Formula; Space group; Method; Formation energy [eV atom⁻¹]
Cu2ZnSnO4 (copper zinc tin oxide); No. 63; ML-r2SCAN+rVV10; -1.19